Estimated by a model fitted to DFT

estimated DFT-r2SCAN predicts that Pd_i migration in CdTe (q=+1) has a migration barrier of 0.34 eV. ML-predicted DFT-HSE06 gives the Mn–vacancy pair moving on the Zr sublattice in monoclinic ZrO2 (space group P2_1/c, monoclinic) (monoclinic, q=-1) a migration barrier of 2.9 eV.